Estimates, from a fitted model

Columns: ML-estimated refractive index n; ML-estimated linear thermal expansion coefficient [10⁻⁶/K]; ML-estimated heat of formation [eV/atom]
HfI12Se2: 3.0 33.5 -0.33
sodium trifluorostannate: 1.6 29.5 -2.6
Ag2.85Na0.15AsS3: 2.8 18.4 -0.19
Na2O8SrTe2: 1.8 16.3 -1.8
SeS2: 2.4 31.3 0.00
tellurium dibromide: 2.7 32.1 -0.32
Sr3As2Se8: 2.6 17.6 -1.1
K2MgSe2O14H12: 1.5 28.6 -1.3
Ba0.71Eu0.29ZrO3: 2.1 7.8 -3.7
InAs0.96N0.04: 3.5 5.0 -0.26
ZnAs0.4P0.6H4NO4: 1.6 18.3 -1.3
Na1.76Rh0.96Ti0.24O4 (Pnma): 2.3 17.7 -1.5
FeCr2S3.91Cl0.09: 3.3 10.5 -0.74
monoclinic MnH8C2Se2N2O4 (P21/c): 1.7 20.6 -0.74
CdClNa3Si2Te6: 2.5 21.5 -0.71
C4O4H2SBr2: 1.8 30.2 -0.53